## a-Al2O3-TiO2 (molar ratio 83.5:16.5)
ML-r²SCAN with HSE06's shift results
remark: a learned potential made the glass; this method failed a lab check
estimated Tauc gap: 4.31 eV

## a-SiO2–B2O3–ZrO2 (69.7 mol% SiO2, 14.3 mol% B2O3, 16 mol% ZrO2)
ML-r²SCAN with HSE06's shift results
remark: a learned potential made the glass; this method failed a lab check
estimated Tauc gap: 6.14 eV

## a-Se41S39Ga20
ML-r²SCAN with HSE06's shift results
remark: a learned potential made the glass; this method failed a lab check
estimated Tauc gap: 1.47 eV

## a-Si0.42B0.33Mg0.25O1.25N0.22
ML-r²SCAN with HSE06's shift results
remark: a learned potential made the glass; this method failed a lab check
estimated Tauc gap: 5.95 eV

## a-BaO–Al2O3–HfO2 (77.9 mol% BaO, 16.3 mol% Al2O3, 5.8 mol% HfO2)
ML-r²SCAN with HSE06's shift results
remark: a learned potential made the glass; this method failed a lab check
estimated Tauc gap: 4.40 eV

## a-Sn54Si41Ge5
ML-r²SCAN with HSE06's shift results
remark: a learned potential made the glass; this method failed a lab check
estimated Tauc gap: 0.47 eV

## amorphous Al53La39Sr8 oxide
ML-r²SCAN with HSE06's shift results
remark: a learned potential made the glass; this method failed a lab check
estimated Tauc gap: 5.68 eV

## amorphous Si83Ti10Zr7 oxide
ML-r²SCAN with HSE06's shift results
remark: a learned potential made the glass; this method failed a lab check
estimated Tauc gap: 5.10 eV

## a-Nb2O5–CaO–GeO2–ZrO2 (19.8 mol% Nb2O5, 33.5 mol% CaO, 24 mol% GeO2, 22.8 mol% ZrO2)
ML-r²SCAN with HSE06's shift results
remark: a learned potential made the glass; this method failed a lab check
estimated Tauc gap: 4.62 eV

## a-Bi2O3–Ta2O5–HfO2 (36.1 mol% Bi2O3, 31.9 mol% Ta2O5, 31.9 mol% HfO2)
ML-r²SCAN with HSE06's shift results
remark: a learned potential made the glass; this method failed a lab check
estimated Tauc gap: 3.98 eV

## a-Si0.85Al0.15O0.35N1.05
ML-r²SCAN with HSE06's shift results
remark: a learned potential made the glass; this method failed a lab check
estimated Tauc gap: 4.84 eV

## a-Se41Sb34Y25
ML-r²SCAN with HSE06's shift results
remark: a learned potential made the glass; this method failed a lab check
estimated Tauc gap: 1.26 eV